Predictions of a model fitted to DFT.

When I on Te's site in CsAg5Te3 [P42/mnm] is calculated with ML-r²SCAN+rVV10 with HSE06 band edges (remark: further charges may be stable), the (+/0) defect level above the top of the valence band is 0.48 eV.
We ran an ML model of the study of adsorption in HSE06 (starting from r²SCAN+rVV10's structures) on the (111) surface of Pb3SiTe4 [Pm-3m] and found that its E_ads(O) from HSE06 is 0.68 eV.